ML-r2SCAN+rVV10 predicts that NiSn2Cl6 (C2/m) has an estimated minimum direct band gap with spin-orbit coupling of 2.2 eV. ML-r2SCAN+rVV10 gives RbCrSe (P4/nmm) a calculated density of 4.4 g/cm³. ML-r2SCAN+U gives BaLi6CrO12 (P63/mmc) a band gap pressure coefficient of -7 meV/GPa. ML-DFT (r2SCAN) predicts that ZnPtO3 (R-3) (for T = 300 K) has a lattice heat conductivity of 12 W/m-K.